# Learned estimates of DFT results for materials that may not exist

According to ML-r²SCAN, Ta4Nb3Mo4 (C2/m) has an estimated VBM–CBM gap of 0.0 eV.
At the ML-r²SCAN level, a solid solution of arsenic in copper at a temperature of 850 K shows a ΔG_seg (bulk → GB) of -0.6 eV.
At the ML-r2SCAN+rVV10 level, monoclinic CaY9Sn18 (C2) shows a modulus of rigidity (G) of 36 GPa.
According to ML-r2SCAN+rVV10, Rb3W2AsS11 (Cc) has a modulus of rigidity (G) of 9 GPa.
At the ML-r2SCAN+rVV10 with HSE06 band edges level, Pbca ZnSb(100) on Fddd BaAu2P4(111) shows a valence band offset Ev(film) − Ev(substrate) of 0.2 eV.
At the ML-r²SCAN level, monoclinic Y4Zr15Zn3Ag5 (C2/c) shows a plasma frequency of 1.7 eV.
At the ML-r²SCAN level, tetragonal Ni5IrZn4 (P4/mmm) shows an E_form of -0.2 eV per atom.
According to an ML model of a dielectric-dependent hybrid with spin–orbit coupling, the interface of SrGeO3 with SrTiO3, (001) orientation, at the in-plane lattice constant of KTaO3 (remark: this method failed a lab check) has a conduction band offset Ec(second layer) − Ec(first layer) of 1.4 eV.